Rough figures, taken from calculations and perturbed at random

We ran approximate DFT-r2SCAN on Ru migration by the vacancy mechanism in Cu in Fm-3m (fcc, on Cu's site, paired with a vacancy of Cu) and found that its migration barrier in all three dimensions is 1.36 eV. When Mo_W–N_S in tungstenite (WS₂) in P6₃/mmc, #194 is calculated with approximate DFT-HSE06, the binding energy (positive if bound) for Mo_W⁰ + N_S⁰ ⇌ (Mo_W-N_S)⁰ is 0.1 eV. When V_As-mediated Se_As diffusion in tetragonal indium gallium arsenide InGaAs₂ in P-4m2, #115 (ordered zinc-blende, charge state +2) is calculated with approximate DFT-r2SCAN (remark: The guest and the vacancy have formal charges of one sign, so they may repel, and be kept together only by the definition), the migration energy barrier E_m parallel to the (0 0 1) plane is 2.58 eV. When S on O's site next to Ta on Hf's site in monoclinic HfO2 in P21/c is calculated with approximate DFT-HSE06 (remark: a level of S_O–Ta_Hf may be missing), the (3+/+) thermodynamic transition level below the conduction band edge is 4.3 eV. When diffusion of interstitial Ni in monoclinic gallium oxide Ga₂O₃ in C2/m, #12 (β-phase, charge state +1, unpaired electrons: 1) is calculated with approximate DFT-r2SCAN, the ΔE_m ([0 1 0] direction) is 0.34 eV. We ran approximate DFT-HSE06 on Ge_Si–Ge_Si in diamond cubic Si in Fd-3m, #227 and found that its binding energy (positive if bound) for Ge_Si⁰ + Ge_Si⁰ ⇌ (Ge_Si-Ge_Si)⁰ is 0.38 eV. When diffusion of interstitial N in trigonal SiO₂ in P3₂21, #154 (α-quartz, charge state -3) is calculated with approximate DFT-r2SCAN (remark: r2SCAN's barrier changed by +0.39 eV from the smaller supercell to the larger, so it may not be converged in the cell's size; In r2SCAN another form that isn't compact lies up to 0.2 eV below the one that the barrier counts from; The lowest form's or the saddle's largest moves, in the smaller cell and then in HSE06, add up to over 0.8 Å, so HSE06's value is less sure), the migration barrier in all three dimensions is 1.95 eV. When C_S–Ti_Mo in 2H-MoS₂ in P6₃/mmc, #194 is calculated with approximate DFT-HSE06, the (−/2−) thermodynamic transition level below the conduction band edge is 0.24 eV. When P_Ge–P_Ge in zinc blende SiGe (ordered mixed crystal) is calculated with approximate DFT-HSE06 (remark: P_Ge–P_Ge can rearrange into a lower defect), the binding energy (positive if bound) for Fermi energy at the valence band edge is -0.14 eV. We ran approximate DFT-HSE06 on Y_La–Oᵢ in hexagonal La₂O₃ and found that its (2+/0) thermodynamic transition level above the valence band edge is 1.37 eV. When C_O–Y_Hf in monoclinic hafnium zirconium oxide HfZrO₄ in Pc, #7 (ordered mixed crystal) is calculated with approximate DFT-HSE06, the binding energy (positive if bound) for neutral pair from neutral constituents is 2.68 eV. We ran approximate DFT-HSE06 on Ti_Al–Y_Al in wurtzite AlN and found that its (+/0) thermodynamic transition level below the conduction band edge is 2.24 eV. When Be_Ga–Mn_Ga in wurtzite GaN is calculated with approximate DFT-HSE06, the binding energy (positive if bound) for neutral pair from neutral constituents is 0.65 eV. When Ca_Al–Y_Al in alpha-Al₂O₃ in R-3c, #167 is calculated with approximate DFT-HSE06, the binding energy (positive if bound) for Ca_Al⁺ + Y_Al⁺ ⇌ (Ca_Al-Y_Al)²⁺ is 0.03 eV. When diffusion of interstitial P in cubic calcium fluoride CaF₂ in Fm-3m, #225 (fluorite-type, charge state +5) is calculated with approximate DFT-r2SCAN (remark: 7 of the search's elastic bands or relaxations gave no result, which could hide a lower path; In r2SCAN a form with the displaced host atom further from the guest, or the host further rearranged, lies up to 0.1 eV below the lowest compact form; In r2SCAN the search met a form with two or more host atoms on other elements' sites, 2.6 eV under the path's top), the migration barrier in all three dimensions is 2.66 eV. When B_Ge–V_Ge in diamond-cubic Ge in Fd-3m, #227 is calculated with approximate DFT-HSE06, the binding energy (positive if bound) for B_Ge⁻ + V_Ge⁰ + h⁺ ⇌ (B_Ge-V_Ge)⁰ is 0.24 eV. When the N_O defect in quartz-type GeO₂ is calculated with approximate DFT-HSE06 (remark: the host may rearrange around N_O(+2)), the (2+/+) thermodynamic transition level above the valence band edge is 1.21 eV. We ran approximate DFT-HSE06 on F_O–Sb_Sn in rutile SnO₂ (remark: at or just beyond a band edge in HSE06) and found that its (2+/0) thermodynamic transition level above the valence band edge is 2.53 eV. We ran approximate DFT-HSE06 on Al on Si's site next to O on N's site in Si2N2O in Cmc21 and found that its binding energy (positive if bound) for neutral pair from neutral constituents is 4.95 eV. When C_As–V_As in zinc blende AlAs in F-43m, #216 is calculated with approximate DFT-HSE06, the binding energy (positive if bound) for C_As⁻ + V_As³⁺ ⇌ (C_As-V_As)²⁺ is 0.84 eV. When diffusion of interstitial B in cubic Ag in Fm-3m, #225 (fcc) is calculated with approximate DFT-r2SCAN, the migration barrier in all three dimensions is 0.64 eV. We ran approximate DFT-r2SCAN on diffusion of interstitial Zn in cubic copper oxide Cu₂O in Pn-3m, #224 (cuprite, charge state 0) and found that its migration barrier in all three dimensions is 0.91 eV. We ran approximate DFT-r2SCAN on diffusion of interstitial Br in cubic gallium arsenide GaAs in F-43m, #216 (zinc-blende, charge state +1) and found that its migration barrier in all three dimensions is 1.6 eV. When B on C's site next to interstitial H in 4H-SiC in P63mc is calculated with approximate DFT-HSE06, the binding energy (positive if bound) for B_C⁻ + Hᵢ⁻ ⇌ (B_C-Hᵢ)²⁻ is -1.12 eV.